crystal  symmetry  functional  predicted least direct gap [eV]
trigonal CsAgAl2Te4  P3121  ML-HSE06  2.37